These calculated values have been blurred a little, so none is exact

monoclinic HfO2, Sr on Hf's site next to a vacancy of O; approximate HSE06; reaction energy gain for Sr_Hf(-2) + v_O(+2) → Sr_Hf–v_O(0): 2.21 eV
4H-SiC, B_C-P_Si pair; approximate HSE06; complex binding energy for total charge 0: 1.13 eV